Estimates, from a fitted model

Columns: ML-estimated band gap [electronvolts]; ML-estimated thermal conductivity [W/(m K)]
Ga4HgAs4Se: 0.97 2.77
InFeSm3S7: 1.32 1.10
Gd3S6In (Cmc2_1): 2.22 1.18
SmRb3Cl6: 6.14 0.82
HgCr2O0.01S3.99: 1.35 2.41
PrLiS2: 2.87 1.73
Cs2NaFe0.45Al2.55F12: 4.86 2.03
CdNd2S4: 2.36 1.90
MnTeBr2: 1.90 0.99
Pr4Ge3S6O6: 3.50 1.69
RbH2Cl3O9: 7.87 1.15
Li8N2O: 2.81 4.24
Sb2Te2.8O0.2: 0.36 0.90
Sr2LaB0.81Bi0.19O6: 3.44 1.54
Cs1.95K0.05Se: 3.17 0.61
CaY2Zn2N4 (Cm): 2.13 3.22
Cd0.88Ni0.12S: 2.12 2.47
TbSb2Se4: 0.75 0.83
ScPrBa2O5: 4.46 1.44
AgGa0.2Al0.8O2: 3.01 5.5
La2Ga0.264Co0.066SbS5: 1.62 0.94
NdSO: 2.46 3.27
W2Fe4LiK9Se17: 1.25 1.11
Mn0.08InCo0.92TeSe: 0.61 1.83
Sm1.92Gd0.08ClCN3: 3.36 3.13
ReErBa2S6: 1.09 1.02
SnCu3Rb8I18: 1.39 0.384
Rb2Sn0.46Si0.54O3: 4.13 1.09
NaAgCdS2 (P-3m1): 2.05 0.88
Sr0.1Li0.9GaO14: 2.57 1.49
GaH15Br3N5: 4.75 1.50
Tb2ZnSe4: 1.84 1.75